However they are worded, all statements below give machine-learned estimates of the named method's results, not calculations or measurements. Some random noise has been added.

Surrogate r2SCAN segregation energy (final minus initial energy as the dopant leaves the semiconductor interior for the best interface site) for a substitutional N atom at the boundary between Si(110) and a film of Mo3Ge (A15) (remark: an idealized interface): -2.0 eV.
For an extra Li atom between lattice sites at the Ge(110) face beneath a layer of NiSi (remark: an idealized interface), surrogate r2SCAN gives the bulk-to-interface segregation energy as about -1.2 eV.
For a system consisting of the C_i defect at the boundary between SiGe(110) and a film of Pt2Si (remark: an idealized interface), the surrogate r2SCAN segregation energy (dopant energy at the best interface site minus that inside the semiconductor) is -0.4 eV.
Entry for a single N atom replacing Si placed at the amorphous Ga0.9Al0.1O1.5-on-Si(001) interface (remark: an idealized interface; a learned potential made the glass): surrogate r2SCAN interfacial dopant segregation energy = about -1.83 eV.
Density functional theory with surrogate r2SCAN puts the segregation energy (negative when the best interface site is more stable than a site inside the semiconductor) for the C_Si substitutional defect at an interface site in the Pt3In (relaxed from COD 9009698)/Si(110) stack (remark: an idealized interface) at -1.3 eV.
The short answer is that the surrogate r2SCAN solute segregation energy (energy with the dopant at its preferred interface site less that with it in the semiconductor) for Zn at a site normally held by Si at an interface site in the PtZn (relaxed from COD 1522602)/Si(001) stack (remark: an idealized interface) is -1.8 eV.
Evaluating the dopant segregation energy (positive if the dopant prefers the semiconductor interior to every interface site) for In occupying one Si site in the interfacial region of amorphous Ga0.9Al0.1O1.5/Si(001) (remark: an idealized interface; a learned potential made the glass) with surrogate r2SCAN gives 0.0 eV.
Going by surrogate r2SCAN, the segregation energy (negative when the best interface site is more stable than a site inside the semiconductor) for the N_i defect at the SiGe(110) face beneath a layer of RhSi (remark: an idealized interface) should be -1.9 eV.
Estimated dopant segregation energy (positive if the dopant prefers the semiconductor interior to every interface site) for an interstitial W atom placed at the V3Ge-on-Si(110) interface (remark: an idealized interface) (surrogate r2SCAN): -3.02 eV.
With surrogate r2SCAN, the minimum segregation energy (interface minus semiconductor interior, at the most favourable site) for Ga on Si(001) with B at a site normally held by Si at the interface (remark: an idealized interface) is -0.55 eV.
Method: surrogate r2SCAN; property: segregation energy per dopant atom; structure: one Be atom in place of a host Si atom placed at the VRh (relaxed from COD 1523175)-on-Si(001) interface (remark: an idealized interface); value: -2.1 eV.
Surrogate r2SCAN puts the dopant segregation energy (best interface site relative to the semiconductor interior, negative if the interface is preferred) for one F atom in an interstitial position in the interfacial region of amorphous Al0.6Si0.4O1.7/Si(001) (remark: an idealized interface; a learned potential made the glass) at -1.6 eV.
With the surrogate r2SCAN functional, the dopant segregation energy for substitutional In on the Si site at the junction of amorphous Hf0.9Si0.1O1.45N0.36 and SiGe(001) (remark: an idealized interface; a learned potential made the glass) works out to about 0.0 eV.
The table lists the surrogate r2SCAN segregation energy (negative when the best interface site is more stable than a site inside the semiconductor) for substitutional Mg on the Si site at the SiGe(110) face beneath a layer of La (fcc) (remark: an idealized interface) as about -1.3 eV.
Applied to interstitial Mo at the Si(001) face beneath a layer of YGe (remark: an idealized interface), surrogate r2SCAN gives the energy of segregation (dopant at the optimal interface site minus dopant in the semiconductor) as about -1.3 eV.
For a system consisting of a single S atom replacing Ge at the junction of TaSi2 (CrSi2 type) and Ge(111) (remark: an idealized interface), the surrogate r2SCAN best-site segregation energy (interface minus semiconductor interior) is -1.7 eV.
